{"compound": "a-Si34.9Ta2.2O37.7N25.1", "method": "an ML model of a learned potential", "density ρ [g/cm3]": 3.0}